Machine-learning estimates, not calculations

ML-predicted r2SCAN+rVV10 run on P63/mmc Ta2AlC(0001) on P4/mmm TaRu(110) finished: work of separation per unit area = 5.83 J/m2
ML-predicted r2SCAN+rVV10 run on C49 zirconium disilicide (001) on top of cubic sodium bromide (100) (remark: this method failed a lab check: work of separation) finished: work of separation per unit area = 0.36 J/m2
ML-predicted r2SCAN+rVV10 run on tetragonal Ti5Se4(100) on top of cubic Laves phase MgCu2(110) finished: work of separation per unit area = 1.23 J/m2
ML-predicted r2SCAN+rVV10 run on CrB-type tantalum monoboride (001) on top of body-centered cubic molybdenum(100) finished: work of separation per unit area = 5.71 J/m2
ML-predicted r2SCAN+rVV10 run on tetragonal niobium arsenide (001) on top of orthorhombic germanium difluoride (100) (remark: this method failed a lab check: work of separation) finished: work of separation per unit area = 2.2 J/m2
ML-predicted r2SCAN+rVV10 run on cubic beryllium selenide (110) on top of rhombohedral germanium telluride (11-20) finished: work of separation per unit area = 0.26 J/m2
ML-predicted r2SCAN+rVV10 run on hexagonal zirconium diboride (10-11) on top of CsCl-type TiRe(111) finished: work of separation per unit area = 4.78 J/m2
ML-predicted r2SCAN+rVV10 run on P6/mmm SrPd5(10-10) on Pm-3m RuAl(100) finished: work of separation per unit area = 4.23 J/m2
ML-predicted r2SCAN+rVV10 run on P-3m1 Ta2C(0001) on P-3m1 SrZn2P2(0001) (remark: this method failed a lab check: work of separation) finished: work of separation per unit area = 2.62 J/m2
ML-predicted r2SCAN+rVV10 run on P63/mmc PtSn(10-10) on P21/c TaON(100) (remark: this method failed a lab check: work of separation) finished: work of separation per unit area = 0.79 J/m2
ML-predicted r2SCAN+rVV10 run on orthorhombic zinc monoantimonide (100) on top of B3 beryllium telluride (100) finished: work of separation per unit area = 0.79 J/m2
ML-predicted r2SCAN+rVV10 run on tetragonal AlInAs2(100) [zincblende (110)] on top of body-centered cubic silver phosphate (110) finished: work of separation per unit area = 1.72 J/m2
ML-predicted r2SCAN+rVV10 run on P42/mnm Ti2N(110) on Pm-3m LaSn3(111) finished: work of separation per unit area = 2.9 J/m2
ML-predicted r2SCAN+rVV10 run on orthorhombic copper zinc silicon sulfide (010) on top of stannite-type Cu2CdGeTe4(103) finished: work of separation per unit area = 0.35 J/m2
ML-predicted r2SCAN+rVV10 run on trigonal titanium ditelluride (0001) on top of cubic lanthanum hexaboride (111) finished: work of separation per unit area = 0.55 J/m2
ML-predicted r2SCAN+rVV10 run on D019 trititanium aluminide (0001) on top of cubic iron(110) finished: work of separation per unit area = 4.92 J/m2
ML-predicted r2SCAN+rVV10 run on P63/mmc Ti2AlC(0001) on Pm-3m ZrRh3(100) finished: work of separation per unit area = 5.7 J/m2
ML-predicted r2SCAN+rVV10 run on Pnma ZrPtGe(001) on Im-3m Mo(111) finished: work of separation per unit area = 4.01 J/m2
ML-predicted r2SCAN+rVV10 run on Sc(0001) on Hf-ended SrHfO3(010) (orthorhombic perovskite structure) (remark: this method failed a lab check: a work of adhesion's change between two substrates) finished: interface separation energy = 1.81 J/m2
ML-predicted r2SCAN+rVV10 run on hexagonal molybdenum ditelluride (0001) on top of tetragonal yttrium phosphate (100) finished: work of separation per unit area = 0.38 J/m2
ML-predicted r2SCAN+rVV10 run on cubic lead selenide (100) on top of tetragonal thallium indium ditelluride (211) finished: work of separation per unit area = 0.42 J/m2
ML-predicted r2SCAN+rVV10 run on cubic zirconium dodecaboride (100) on top of cubic Ta3Al2C(100) finished: work of separation per unit area = 4.96 J/m2
ML-predicted r2SCAN+rVV10 run on hexagonal molybdenum diselenide (0001) on top of PbFCl-type lanthanum fluorosulfide (001) finished: work of separation per unit area = 0.29 J/m2
ML-predicted r2SCAN+rVV10 run on R32 Ni3S2(21-31) on Pm-3m MgPd(110) finished: work of separation per unit area = 1.64 J/m2